These calculated values have been blurred a little, so none is exact

compound, space group, system, theory, remark, result
4H-SiC, P63mc, Ge on Si's site next to a vacancy of C, approximate HSE06, -, complex binding energy for neutral pair from neutral constituents (positive if bound) 0.81 eV
monoclinic hafnium oxide, "P2_1/c, no. 14", aluminum at the hafnium position next to titanium at the hafnium position (AlHf–TiHf), approximate HSE06, -, complex binding energy for (Al_Hf–Ti_Hf)^{0} from Al_Hf^{0} + Ti_Hf^{0} (positive if bound) 0.19 eV
baddeleyite (zirconia), -, silicon at the zirconium position next to titanium at the zirconium position (SiZr–TiZr), approximate HSE06, some electrons of Si_Zr–Ti_Zr(-2) may be the host's own, complex binding energy for (Si_Zr–Ti_Zr)^{2-} from Si_Zr^{1-} + Ti_Zr^{1-} (positive if bound) 0 eV